Neural-network predictions

When O vacancy (V_O) diffusion in Ca3Sn3O4 (space group R-3m) (path: the easiest) is calculated with ML-r2SCAN on a learned potential's paths, the migration barrier is 1.1 eV.
We ran ML-DFT (r2SCAN) on the Np(P2O6)2(101) surface (space group I41/a) (from the bulk band edges) and found that its ionization potential is 8.7 eV.
We ran ML-DFT (r2SCAN) on Sc3Al2GaP6 (space group P3) and found that its electronic permittivity by r2SCAN is 11.
We ran an ML model of a learned potential on amorphous Si–Ta–O–N (25.9 at.% Si, 7.7 at.% Ta, 57.1 at.% O and 9.3 at.% N) and found that its density is 3.5 g/cm³.